Values estimated by a neural network for materials that may not exist (not calculations).

Task: estimate the ML-r²SCAN result for Sr2ZrIrS6 (C2/m).
Answer: formation energy with spin-orbit coupling -1.59 eV/atom

Q: What does ML-r2SCAN+rVV10 give for Sr₄Y₅SnBi₂As₆ (I4/m, #87)?
A: The formation energy with spin-orbit coupling is -1.37 eV/atom.